Machine-learning estimates, not calculations

ML-estimated r²SCAN+rVV10 predicts that Ta6S (001) (C2/c) on a NiSi3P4 (102) (I-42m) substrate (remark: this method failed a lab check: work of separation) has a work of separation of 4.4 J/m². ML-estimated r²SCAN+rVV10 predicts that ZrB12 (111) (Fm-3m) on a Cs (100) (Im-3m) substrate has a work of separation of 1.2 J/m². ML-estimated r²SCAN+rVV10 predicts that PtSn (10-11) (P6_3/mmc) on a TiH2 (101) (I4/mmm) substrate has a work of separation of 1.9 J/m². ML-estimated r²SCAN+rVV10 gives CuPd (110) deposited on NiSi (111) (MnP type) (remark: this method has passed no lab check, and failed one on pairs that react) a work of separation of 3.5 J/m². ML-estimated r²SCAN+rVV10 gives NdCd (110) (Pm-3m) on a ZrSi2 (021) (Cmcm) substrate a work of separation of 2.3 J/m². ML-estimated r²SCAN+rVV10 gives Mg (0001) deposited on PtSi (210) (MnP type) (remark: this method has passed no lab check, and failed one on pairs that react) a work of separation of 2.2 J/m². ML-estimated r²SCAN+rVV10 predicts that GaAs (111)B (F-43m) on an AlAs (111)A (F-43m) substrate has a work of separation of 2.4 J/m². ML-estimated r²SCAN+rVV10 predicts that SrPd5 (10-10) (P6/mmm) on a PdSi (101) (Pnma) substrate has a work of separation of 3.5 J/m². ML-estimated r²SCAN+rVV10 predicts that Mg(0001) on LiCl(001) (rock salt structure) (remark: this method failed a lab check: a work of adhesion's change between two substrates) has a work of separation of 0.2 J/m². ML-estimated r²SCAN+rVV10 predicts that SiO2 (001) (P4_12_12) on a KCl (100) (Fm-3m) substrate has a work of separation of 0.8 J/m². ML-estimated r²SCAN+rVV10 predicts that B6P (10-11) (R-3m) on a BaSnO3 (110) (Pm-3m) substrate has a work of separation of 2.8 J/m². ML-estimated r²SCAN+rVV10 predicts that Nb3Te (100) (Pm-3n) on a Rb2S (110) (Fm-3m) substrate (remark: this method failed a lab check: work of separation) has a work of separation of 1.1 J/m². ML-estimated r²SCAN+rVV10 gives ScB12 (111) (Fm-3m) on a Ti2C (111) (Fd-3m) substrate a work of separation of 8.5 J/m². ML-estimated r²SCAN+rVV10 gives ErMg (110) (Pm-3m) on a MgF2 (110) (P4_2/mnm) substrate (remark: this method failed a lab check: work of separation) a work of separation of 1.1 J/m². ML-estimated r²SCAN+rVV10 gives Nb (110) (Im-3m) on an YCuS2 (101) (Pnma) substrate (remark: this method failed a lab check: work of separation) a work of separation of 2.2 J/m². ML-estimated r²SCAN+rVV10 gives Ti3AlC (100) (Pm-3m) on a BaPd (010) (Cmcm) substrate a work of separation of 1.2 J/m².